Compound, Space group, Method, Remark, Result
Ca₃SbP, "P2₁/c, monoclinic", ML-r2SCAN+rVV10, -, effective hole mass 0.89 m_0
amorphous Ga₂₃Nb₄S₇₃, -, ML-r2SCAN with HSE06's shift, a learned potential made the glass; this method failed a lab check, estimated Tauc optical gap 1.68 eV